Estimated by a model fitted to DFT

orthorhombic YGe(111) with a cubic Au(100) overlayer was studied in estimated r2SCAN+rVV10, where its work of separation equals 2.39 J/m². Within estimated r2SCAN+rVV10, Pnma Nb2C(100) on R-3c Al2O3(01-12) (remark: this method failed a lab check: work of separation) is found to have a work of separation of 1.69 J/m². Within estimated r2SCAN+rVV10, Fd-3m LaRu2(100) on Fm-3m Co2MnSi(110) is found to have a work of separation of 3.49 J/m². Within estimated r2SCAN+rVV10, C2/m Nb2Se(001) on P63/mmc PtSn(10-10) is found to have a work of separation of 1.06 J/m². Within estimated r2SCAN+rVV10, Sr(111) on top of AlF₃(01−12) (rhombohedral trifluoride structure) (remark: this method failed a lab check: a work of adhesion's change between two substrates) is found to have a work of separation of 0.9 J/m². Within estimated r2SCAN+rVV10, tetragonal Mo₃B₂(201) with a hexagonal NbN(10-10) overlayer is found to have a work of separation of 3.27 J/m². tetragonal Bi₂O₂Se(101) with a tetragonal FeNi(101) overlayer was studied in estimated r2SCAN+rVV10 (remark: this method failed a lab check: work of separation), where its work of separation equals 1.47 J/m². rhombohedral MoS₂(0001) with a hexagonal Ta₂AlC(0001) overlayer was studied in estimated r2SCAN+rVV10 (remark: this method failed a lab check: work of separation), where its work of separation equals 2.32 J/m². Within estimated r2SCAN+rVV10, rhombohedral KSmS₂(10-14) with an orthorhombic BaMgF₄(010) overlayer is found to have a work of separation of 0.68 J/m². Within estimated r2SCAN+rVV10, C2/c Pd5B2(100) on Pm-3m TmIn3(111) is found to have a work of separation of 2.83 J/m². Within estimated r2SCAN+rVV10, trigonal CaZn₂As₂(10-11) with a tetragonal NbIr(101) overlayer (remark: this method failed a lab check: work of separation) is found to have a work of separation of 1.81 J/m². orthorhombic Nb₃B₄(001) with a tetragonal TaO₂(100) overlayer was studied in estimated r2SCAN+rVV10, where its work of separation equals 2.41 J/m². Within estimated r2SCAN+rVV10, hexagonal YB₂(11-20) with a tetragonal Zr₅Te₄(110) overlayer is found to have a work of separation of 1.62 J/m². cubic TaIr₃(110) with a tetragonal FePd(001) overlayer was studied in estimated r2SCAN+rVV10, where its work of separation equals 5.83 J/m². Within estimated r2SCAN+rVV10, cubic LaPd₃(100) with a cubic ThSe(100) overlayer is found to have a work of separation of 2.79 J/m². Within estimated r2SCAN+rVV10, Rh(001) on top of Ta₃N₅(011) (pseudobrookite structure) (remark: this method failed its lab check) is found to have a work of separation of 2.57 J/m². Within estimated r2SCAN+rVV10, SnSe(100) [Pnma] with a tetragonal SnO₂(101) overlayer is found to have a work of separation of 0.61 J/m². Within estimated r2SCAN+rVV10, cubic HoTl(110) with a cubic HfIr₃(111) overlayer is found to have a work of separation of 3.48 J/m². cubic Mg₂Sn(111) with a rhombohedral MgB₉N(0001) overlayer was studied in estimated r2SCAN+rVV10, where its work of separation equals 1.02 J/m². Within estimated r2SCAN+rVV10, tetragonal Ti₄O₅(101) with a tetragonal CuAu(110) overlayer is found to have a work of separation of 3.12 J/m². Within estimated r2SCAN+rVV10, cubic LaAlO₃(110) with an orthorhombic InGaN₂(100) [wurtzite (11-20)] overlayer is found to have a work of separation of 1.99 J/m². Within estimated r2SCAN+rVV10, Pnma Cr3C2(101) on I-42d ZnSiAs2(101) (remark: this method failed a lab check: work of separation) is found to have a work of separation of 2.13 J/m². Within estimated r2SCAN+rVV10, cubic MgPd(100) with a cubic LaRu₂(100) overlayer is found to have a work of separation of 3.13 J/m². tetragonal WSi₂(101) with a tetragonal TiH₂(112) overlayer was studied in estimated r2SCAN+rVV10, where its work of separation equals 2.5 J/m².